Machine-learning estimates, not calculations

monoclinic HfO₂, defect pair of a Fe-on-Hf substitution and a F-on-O substitution | surrogate DFT-HSE06 | binding energy for (F_O-Fe_Hf)⁻¹ from F_O⁺¹ + Fe_Hf⁻² (isolated defects minus complex): 0.93 eV